According to ML-r2SCAN with HSE06 band edges, BeTe (110) contacted by VH2 (remark: this method failed a lab check) has an n-SBH of 1.6 eV.
At the ML-r²SCAN level, the Al2O3/largely disordered SrPt interface, with 2 O/nm² at the interface (remark: a learned potential made the glass) shows an ideal work of separation with unrelaxed surfaces of 2.8 J m⁻².
At the ML-r2SCAN+rVV10 level, BeZnSi2As4(230) (space group Pc, No. 7) (from the bulk band edges) shows an E_vac − E_VBM of 5.2 eV.
At the ML-HSE06 level, BaSr2CrGeO8 (space group Pca21, No. 29) shows a predicted energy gap of 3.7 eV.
According to ML-HSE06, tin-site aluminum in CdSnSbP (space group Cc, No. 9) (remark: further charges may be stable) has an E(0/-1) - E_VBM of 0.0 eV.
According to ML-r2SCAN, quasi-harmonic to first order, Rb2LiBP2 (space group C2/m) has a mean linear thermal expansion coefficient at 300 K from r2SCAN of 27 ppm/K.
According to an ML model of the study of a defect (r2SCAN+rVV10, against HSE06's band edges), a hydrogen interstitial defect in CrTeSeI2 (space group C2/m, No. 12) (remark: further charges may be stable) has a ΔHf of the defect at EF = E_VBM + Eg/2 in its most favorable growth limit of 1.5 eV.
At the ML-r2SCAN+U and HSE06 level, Li2VNiF8 (space group P1, No. 1) shows an electronic part of the relative permittivity (εel) of 2.3.
According to ML-r2SCAN and HSE06, Sr6Mg5Ti3I4O30 (space group P-1, No. 2) has a static εr of 15.
At the ML-r2SCAN+rVV10 level, melt-quenched amorphous Zr–Ti–Nb–Y–O (19.3 at.% Zr, 6 at.% Ti, 4.3 at.% Nb, 3.7 at.% Y and 66.8 at.% O) (remark: a learned potential made the glass) shows a density (d) of 5.2 g cm⁻³.
According to ML-PBEsol, OSi2(110) (space group Cmcm, No. 63) has a work function Φ of 4.8 eV.
At the ML-r²SCAN level, Yb3Ag5Hg3F20 (space group R-3m, No. 166) shows a plasma frequency of 0.3 eV.